1. ScCo–GaN(0001) interface: ML-r²SCAN with HSE06 band edges (remark: this method failed a lab check) electron injection barrier 0.69 eV
2. PdCu–AlGaN2(0001) interface: ML-r²SCAN with HSE06 band edges (remark: this method failed a lab check) electron injection barrier 1.89 eV
3. La2Sn5–GaP(100) interface: ML-r²SCAN with HSE06 band edges (remark: this method failed a lab check) electron injection barrier 1.05 eV
4. GdSi2–SiGe(110) interface: ML-r²SCAN with HSE06 band edges (remark: this method failed a lab check; 4f levels left out) electron injection barrier 0.87 eV
5. Be5Au–Si(111) interface, with segregated F: ML-r²SCAN with HSE06 band edges (remark: this method failed a lab check) electron injection barrier 0.52 eV
6. Nb3Sn–Si(110) interface: ML-r²SCAN with HSE06 band edges (remark: this method failed a lab check) electron injection barrier 0.35 eV
7. Fe5Si3–6H-SiC(000-1) interface: ML-r²SCAN with HSE06 band edges (remark: this method failed a lab check) electron injection barrier 1.11 eV
8. ZrZn2 on InAlAs2(110): ML-r²SCAN with HSE06 band edges (remark: this method failed a lab check) electron injection barrier 0.39 eV
9. HfMo2–c-BN(110) interface: ML-r²SCAN with HSE06 band edges (remark: this method failed a lab check) electron injection barrier 3.21 eV
10. NbPd3–GaP(110) interface: ML-r²SCAN with HSE06 band edges (remark: this method failed a lab check) electron injection barrier 1.22 eV
11. RhTe–6H-SiC(000-1) interface: ML-r²SCAN with HSE06 band edges (remark: this method failed a lab check) electron injection barrier 1.28 eV
12. WNi4–4H-SiC(000-1) interface: ML-r²SCAN with HSE06 band edges (remark: this method failed a lab check) electron injection barrier 1.33 eV
13. TiCu2Al on InGaP2(001): ML-r²SCAN with HSE06 band edges (remark: this method failed a lab check) electron injection barrier 0.64 eV
14. Y5Ge3–BeTe(001) interface: ML-r²SCAN with HSE06 band edges (remark: this method failed a lab check) electron injection barrier 1.11 eV
15. Ti5Sn3–GaAs(110) interface: ML-r²SCAN with HSE06 band edges (remark: this method failed a lab check) electron injection barrier 0.51 eV
16. YGa2–AlN(0001) interface: ML-r²SCAN with HSE06 band edges (remark: this method failed a lab check) electron injection barrier 2.40 eV